Sb2Se3(100)/AlAsO4(10-12) interface, lattice match 2 / ML-r2SCAN+rVV10 with HSE06 band edges / valence offset (film less substrate) 3.50 eV
rhombohedral LaAlO3(0001)/WSe2(0001) interface / ML-r2SCAN+rVV10 with HSE06 band edges / valence offset (film less substrate) -2.18 eV
PtO2(110)/cubic SrZrO3(100) interface / ML-r2SCAN+rVV10 with HSE06 band edges / valence offset (film less substrate) 0.33 eV
Fm-3m HfO2(110) on Amm2 La4O4Se3(110) / ML-r2SCAN+rVV10 with HSE06 band edges / valence offset (film less substrate) -1.73 eV
InSe(0001) [P6_3/mmc]/CrN(100) interface / ML-r2SCAN+rVV10 with HSE06 band edges / valence offset (film less substrate) -0.50 eV
I-42m Cu2ZnGeS4(001) on P42/mnm SnO2(110) / ML-r2SCAN+rVV10 with HSE06 band edges / valence offset (film less substrate) 2.86 eV
P-3m1 Ba5Nb4O15(0001) on F-43m InP(100) / ML-r2SCAN+rVV10 with HSE06 band edges / valence offset (film less substrate) -2.98 eV
Sb2Se3(100)/YOF(0001) interface / ML-r2SCAN+rVV10 with HSE06 band edges / valence offset (film less substrate) 1.99 eV
Sr3GeO(100)/Mg3Nb6O11(01-12) interface / ML-r2SCAN+rVV10 with HSE06 band edges / valence offset (film less substrate) 0.65 eV
rhombohedral MoS2(0001)/InP(110) interface / ML-r2SCAN+rVV10 with HSE06 band edges / valence offset (film less substrate) -0.10 eV
Fm-3m SrF2(110) on Pm-3m BaSnO3(100) / ML-r2SCAN+rVV10 with HSE06 band edges / valence offset (film less substrate) -2.77 eV
hexagonal MoS2(0001)/CuGaTe2(110) interface / ML-r2SCAN+rVV10 with HSE06 band edges / valence offset (film less substrate) -0.61 eV